Estimated by a model fitted to DFT

P6/mmm CoSn (10-10) on top of P4/mmm K₂PdCl₄ (111) by ML-r2SCAN+rVV10 (remark: this method failed a lab check: work of separation) -> work of separation 1.12 J/m^2
R3m GeTe(11-20) on Pnma YFeO3(001) by ML-r2SCAN+rVV10 -> work of separation 0.91 J/m^2
Im-3m Ta(111) on Fm-3m Rb2TeCl6(111) by ML-r2SCAN+rVV10 (remark: this method failed a lab check: work of separation) -> work of separation 1.76 J/m^2
Immm Nb3B4(101) on Fm-3m Ir(110) by ML-r2SCAN+rVV10 -> work of separation 5.54 J/m^2